formula  functional  interface energy E_int [J/m²]
NbRh/GaP(110) stack  ML-r2SCAN meta-GGA  0.38
HfSi₂/AlGaN₂(101̄0) stack  ML-r2SCAN meta-GGA  0.70
Lu₃Si₅/c-BN(110) stack  ML-r2SCAN meta-GGA  2.82
TiPdGe/ZnSe(001) stack  ML-r2SCAN meta-GGA  0.63
LuSi/GaN(0001) stack  ML-r2SCAN meta-GGA  0.12
NiSi₂/ZnO(0001̄) stack  ML-r2SCAN meta-GGA  -1.37
ScIr/GaN(101̄0) stack  ML-r2SCAN meta-GGA  0.54
Hf₃Si₂/Ga₂AsP(110) stack  ML-r2SCAN meta-GGA  0.70
ReSi/AlSb(110) stack  ML-r2SCAN meta-GGA  1.42
TiRh₃/AlGaSb₂(110) stack  ML-r2SCAN meta-GGA  0.15
ScRh₃/H-terminated diamond(111) stack  ML-r2SCAN meta-GGA  0.55
Ti₃SiC₂/Ge(001) stack  ML-r2SCAN meta-GGA  -0.47
VRh on F-terminated diamond(111)  ML-r2SCAN meta-GGA  -3.37
RuGa/AlAs(110) stack  ML-r2SCAN meta-GGA  0.90
Sc5Si3 on Si(001), with segregated Ge  ML-r2SCAN meta-GGA  0.75
HfNi₂Si₂/AlSb(110) stack  ML-r2SCAN meta-GGA  1.17
ScSi on ZnO(10-10)  ML-r2SCAN meta-GGA  -3.08
AuCu on InAlAs2(110)  ML-r2SCAN meta-GGA  0.67
ZrGe/AlN(101̄0) stack  ML-r2SCAN meta-GGA  2.08
PdPb₂/InP(001) stack  ML-r2SCAN meta-GGA  0.63
La2Ni3 on ZnS(110)  ML-r2SCAN meta-GGA  -2.24
Nb3Ga2 on H-terminated diamond(110)  ML-r2SCAN meta-GGA  1.26
Pt₂Ge/Cd₂SeTe(001) stack  ML-r2SCAN meta-GGA  0.70
YPd₃/Ge(110) stack  ML-r2SCAN meta-GGA  0.15
NbAl3 on Ga2AsP(001)  ML-r2SCAN meta-GGA  1.17
Be/InP(001) stack  ML-r2SCAN meta-GGA  1.44
Ni₃Sn₄/H-terminated diamond(111) stack  ML-r2SCAN meta-GGA  -0.18
RhSi/AlSb(110) stack  ML-r2SCAN meta-GGA  0.77
CuAl/GaP(001) stack  ML-r2SCAN meta-GGA  1.02
VRh on CdTe(110)  ML-r2SCAN meta-GGA  0.86
Pt₃Pb/O-terminated diamond(111) stack  ML-r2SCAN meta-GGA  -1.13
ScAl₃/ZnTe(001) stack  ML-r2SCAN meta-GGA  0.49